| compound | symmetry | method | Pugh's ductility index (B/G) |
|---|---|---|---|
| TaFeSb6Ir6Pd3 | No. 148 | ML-r2SCAN | 3.23 |
| Ta3MnB4 | No. 25 | ML-r2SCAN | 1.30 |
| Co3VSe2S2 | No. 35 | ML-r²SCAN+rVV10 | 1.61 |
| BaCu3SbO5 | No. 15 | ML-r2SCAN | 3.08 |
| YMgPd6 | No. 123 | ML-r2SCAN | 3.25 |
| La2Co3Ga | No. 166 | ML-r2SCAN | 3.31 |
| Ti22Mn7Ni12Ge17As14 | No. 11 | ML-r2SCAN | 1.67 |
| V5Ge | No. 65 | ML-r2SCAN | 2.37 |
| LiNdP4O12 | No. 70 | ML-r2SCAN | 1.77 |
| Y2Ni3Ge6 | Cmmm | ML-r2SCAN | 1.78 |
| CsCaDySe3 | No. 25 | ML-r2SCAN | 1.60 |
| Y2Au2Ir3B4 | No. 69 | ML-r2SCAN | 2.52 |
| Ag2PdGa3 | No. 55 | ML-r2SCAN | 3.55 |
| TlGaO2 | No. 166 | ML-r2SCAN | 2.50 |
| Cr2Ni5Ru | No. 71 | ML-r2SCAN | 1.86 |
| Pb3BiNiNb3O13 | No. 1 | ML-r2SCAN | 1.79 |